ML-r2SCAN+rVV10 predicts that Ba$_3$Pd$_2$As$_3$ in Cmcm has a ρλ product along the best axis of 24 ×10⁻¹⁶ Ω m².